Learned estimates of DFT results for known or invented materials (not simulated directly)

When CeZr2Ga3Fe8Pd4 (F-43m, No. 216) is calculated with ML-r2SCAN, the reflectivity (450 nm) is 52 %.
When SrPd3Ag9 (C2/m, No. 12) is calculated with ML-r2SCAN, the reflectivity (450 nm) is 50 %.
When Sr2Al2In2IrAu (Amm2, No. 38) is calculated with ML-r2SCAN, the reflectivity (450 nm) is 49 %.
When Ba5Mg4Ag4 (I4/m, No. 87) is calculated with ML-r2SCAN, the reflectivity (450 nm) is 58 %.
We ran ML-r2SCAN+rVV10 on ZnInRh6 (Cmcm, No. 63) and found that its reflectivity (450 nm) is 67 %.
When FePdSnAu (P4mm) is calculated with ML-r2SCAN, the reflectivity (450 nm) is 55 %.
When BaAlV5Cu2S12 (I-42m) is calculated with ML-r2SCAN, the reflectivity (450 nm) is 28 %.
We ran ML-r2SCAN on CaYGaIrRh (P2/m, No. 10) and found that its reflectivity (450 nm) is 48 %.
We ran ML-r2SCAN on Sm2Mn3Si7Ir2Ru7 (P6/mmm, No. 191) and found that its reflectivity (450 nm) is 47 %.
When Sr3Nb9Ag24B2As (I4/mmm) is calculated with ML-r2SCAN, the reflectivity (450 nm) is 52 %.
When Hf4Ta3Ti12Pd12W (Cmmm) is calculated with ML-r2SCAN, the reflectivity (450 nm) is 51 %.
We ran ML-r2SCAN on Pd6Si5 (P21/m, No. 11) and found that its reflectivity (450 nm) is 50 %.